ML-DFT (r2SCAN) gives hexagonal IrZr3 (P-6m2) a −ε′/ε″ (633 nm) of 0.2.
ML-DFT (r2SCAN) predicts that TiTa2Rh9 (P4/mmm) has an elastic anisotropy index Aᵁ of 0.4.
ML-r²SCAN+U gives hexagonal Ti4Sr3RaO12 (P63/m) a modulus of hydrostatic compression of 155 GPa.
ML-DFT (r2SCAN) predicts that CaPd2Zn (I4/mmm) has a stiffness matrix element C44 of 38 GPa.
ML-DFT (r2SCAN) predicts that tetragonal In5Mn (I4/mcm) has an opaque-surface solar absorptance α_sol of 23 %.
ML-DFT (r2SCAN) predicts that In(AsO3)3 (Cc) has a stiffness matrix element C44 of 28 GPa.
ML-DFT (r2SCAN) gives trigonal GaCrTiC (P-3m1) a density of 6.0 g/cm^3.
ML-DFT (r2SCAN) gives hexagonal Rh6SrSiP3 (P-6m2) a colour parameter L* of 77.
ML-hybrid DFT (HSE06) gives tetragonal Bi2Sn2Fe2Na2S11 (201) (P-42m) (from the bulk band edges) an EA of 4.2 eV.
ML-DFT (r2SCAN) gives orthorhombic PtIrRhTi (Pmmm) a spin polarisation of the current of -1 %.
ML-r²SCAN+rVV10 with HSE06 band edges predicts that the BaO2(110)/MgTe(10-10) heterojunction has an Ec(BaO2) - Ec(MgTe) of -0.4 eV.
ML-r²SCAN+rVV10 with HSE06 band edges predicts that N on S's site in NbS4 (C2/c) (in the growth that favours it most) (remark: further charges may be stable) has a defect formation energy ΔHD,q (q = +1, EF = EV) of 2.5 eV.
ML-r²SCAN+rVV10 gives triclinic AgGd2LiBa2Se6 (P-1) an atomic volume of 27 Å3/atom.
ML-DFT (r2SCAN) predicts that Ni3PtSi4 (P21/m) has an energy of the lowest-lying plasmon of 21 eV.
ML-DFT (r2SCAN) predicts that CaP4 (P21/c) has a r²SCAN bandgap excluding SOC of 0.6 eV.
ML-r²SCAN+U shifted to the HSE06 gap predicts that Magnéli phase Ti9O17 has a RI at 589 nm of 2.1.